Task: estimate the ML-r2SCAN+rVV10 with HSE06 band edges result for 1L-GeS/1T-TaS2 (remark: this method failed a lab check).
Answer: n-SBH 1.94 eV

Q: What does ML-r2SCAN+rVV10 with HSE06 band edges give for 1L-HfSe2/Pt3Sn (111) (remark: this method failed a lab check)?
A: The n-SBH is 0.32 eV.

Q: What does ML-r2SCAN+rVV10 with HSE06 band edges give for 1L-ZrS2/Ir (100) (remark: this method failed a lab check)?
A: The n-SBH is 0.75 eV.

Task: estimate the ML-r2SCAN+rVV10 with HSE06 band edges result for 1L-PtTe2/Sn (101) (remark: this method failed a lab check).
Answer: n-SBH 0.70 eV